According to ML-HSE06, PtV2(PO4)3 [C2] has an estimated VBM–CBM gap of 1.7 eV.
At the ML-r2SCAN+rVV10 level, the ZrN(100)/1L GeS contact shows a Wad (unrelaxed) of 1.4 J/m².
According to ML-r2SCAN+rVV10, Ag2PdIBr3 [Amm2] has an electron band mass of 0.8 m_e.
According to ML-r2SCAN+D3, amorphous Ge-Te-Si-Sb (29 at.% Te, 27 at.% Si and 11 at.% Sb, balance Ge) (remark: a learned potential made the glass) has an energy of formation of 0.1 eV per atom.
At the ML-r2SCAN0 level, Lu3O4 [C2/c] (remark: without LO-TO splitting) shows a highest-frequency Γ mode without LO–TO splitting of 605 cm⁻¹.
According to ML-r2SCAN, Ru3IrAuGa3 [R-3m] has an estimated VBM–CBM gap of 0.0 eV.
At the ML-r2SCAN level, Ba4U6O19 [I23] shows a bulk modulus B of 95 GPa.
At the ML-r2SCAN+rVV10 level, SiO2(101) (α-cristobalite type) with an Ag(001) overlayer (remark: this method failed a lab check) shows an interfacial work of separation of 0.3 J/m².
At the ML-r2SCAN level, the (1 0 2) surface plane of Er2InFe2Si2C2 [P4/nmm] shows a r2SCAN-calculated oxygen adsorption energy ΔE_O of -1.8 eV.
According to ML-r2SCAN+rVV10, amorphous IGTO (Ga:In:Sn = 41:32:27) (remark: a learned potential made the glass) has a mass density of 6.2 g/cm3.
According to ML-r2SCAN+U, BiFe2SbO8 [Imm2] has an electron band mass of 0.3 m_e.
According to ML-r2SCAN+rVV10, two-layer LuHCl (remark: this method failed a lab check) has a work of adhesion of 0.24 J/m².